Machine-learning estimates, not calculations

formula, method, remark, result
hexagonal ScB₂ (10-11) deposited on WC-type MoP (0001), ML-predicted r²SCAN+rVV10, -, interface separation energy 4.36 J/m2
CsCl-type HoHg (110) deposited on monoclinic CoGe (001), ML-predicted r²SCAN+rVV10, -, interface separation energy 3.06 J/m2
orthorhombic Mg₂SiO₄ (010) deposited on hexagonal ZnO (10-10), ML-predicted r²SCAN+rVV10, -, interface separation energy 1.65 J/m2
cubic Li₃Sb (111) deposited on rhombohedral RbTmS₂ (10-14), ML-predicted r²SCAN+rVV10, -, interface separation energy 0.84 J/m2
Al (111)–Ti₅Si₃ (10−10) (Mn5Si3 structure) interface, ML-predicted r²SCAN+rVV10, "this method has passed no lab check, and failed one on pairs that react", work of interfacial separation per unit area 2.81 J/m2
cubic LaSb (100) deposited on cubic LuRh₂ (100), ML-predicted r²SCAN+rVV10, -, interface separation energy 2.12 J/m2
tetragonal Ta₂Ni (110) deposited on cubic RbH (110), ML-predicted r²SCAN+rVV10, this method failed a lab check: work of separation, interface separation energy 1.58 J/m2
P63/mmc Ta2AlC(0001) on P4/mmm TaRu(110), ML-predicted r²SCAN+rVV10, -, interface separation energy 5.83 J/m2
scheelite-type CaZnF₄ (001) deposited on rock-salt SrPo (100), ML-predicted r²SCAN+rVV10, -, interface separation energy 0.63 J/m2
cubic LaMg₂ (111) deposited on zircon-type NbBO₄ (100), ML-predicted r²SCAN+rVV10, this method failed a lab check: work of separation, interface separation energy 2.43 J/m2
fcc Pt (111) deposited on hexagonal Pd₂Si (11-21), ML-predicted r²SCAN+rVV10, -, interface separation energy 3.87 J/m2
trigonal NiTe₂ (0001) deposited on cubic Rb₂Se (111), ML-predicted r²SCAN+rVV10, this method failed a lab check: work of separation, interface separation energy 0.24 J/m2
cubic Rb₂TeCl₆ (110) deposited on tetragonal CuGaS₂ (110), ML-predicted r²SCAN+rVV10, -, interface separation energy 0.35 J/m2
P-31m CdAs2O6(10-11) on Pnma TaVO5(100), ML-predicted r²SCAN+rVV10, -, interface separation energy 0.24 J/m2
tetragonal NbAs (001) deposited on rhombohedral NiCl₂ (0001), ML-predicted r²SCAN+rVV10, this method failed a lab check: work of separation, interface separation energy 0.77 J/m2
hexagonal Cd (10-11) deposited on cubic HoTl (110), ML-predicted r²SCAN+rVV10, -, interface separation energy 1.63 J/m2
bcc Cr (100) deposited on trigonal BaSb₂O₆ (11-20), ML-predicted r²SCAN+rVV10, this method failed a lab check: work of separation, interface separation energy 3.21 J/m2
Im-3m Nb(110) on P6222 TaGe2(10-11), ML-predicted r²SCAN+rVV10, -, interface separation energy 3.63 J/m2
tetragonal FePt (100) deposited on tetragonal ZrAl₃ (001), ML-predicted r²SCAN+rVV10, -, interface separation energy 4.16 J/m2
rhombohedral CrGeTe₃ (0001) deposited on β-PbF₂ (111), ML-predicted r²SCAN+rVV10, -, interface separation energy 0.31 J/m2
tetragonal BaMoO₄ (101) deposited on rhombohedral KPrO₂ (0001), ML-predicted r²SCAN+rVV10, -, interface separation energy 0.74 J/m2
tetragonal KGa₃ (112) deposited on cubic HfPdSn (100), ML-predicted r²SCAN+rVV10, -, interface separation energy 1.93 J/m2
trigonal PtSe₂ (0001) deposited on fcc Rh (100), ML-predicted r²SCAN+rVV10, -, interface separation energy 2.11 J/m2
cubic LaRu₂ (100) deposited on cubic NaCl (110), ML-predicted r²SCAN+rVV10, this method failed a lab check: work of separation, interface separation energy 0.71 J/m2
B2 HoRh (110) deposited on orthorhombic Ag₂SO₄ (011), ML-predicted r²SCAN+rVV10, this method failed a lab check: work of separation, interface separation energy 2.54 J/m2
Au (111)–LaPO₄ (001) (monazite structure) interface, ML-predicted r²SCAN+rVV10, this method failed a lab check: a work of adhesion's change between two substrates, work of interfacial separation per unit area 0.57 J/m2
tetragonal Mo₅Ge₃ (101) deposited on rhombohedral Ti₂O₃ (01-12), ML-predicted r²SCAN+rVV10, -, interface separation energy 2.31 J/m2
hexagonal Re (0001) deposited on rock-salt HoAs (100), ML-predicted r²SCAN+rVV10, -, interface separation energy 2.4 J/m2
orthorhombic ScSi (111) deposited on α-Pa (101), ML-predicted r²SCAN+rVV10, -, interface separation energy 2.77 J/m2
cubic Mo₃Si (111) deposited on trigonal MgI₂ (0001), ML-predicted r²SCAN+rVV10, this method failed a lab check: work of separation, interface separation energy 0.79 J/m2
δ-Ni₂Si (101) deposited on fcc Cu (110), ML-predicted r²SCAN+rVV10, -, interface separation energy 3.39 J/m2
cubic CaS (100) deposited on tetragonal SnO (001), ML-predicted r²SCAN+rVV10, -, interface separation energy 0.29 J/m2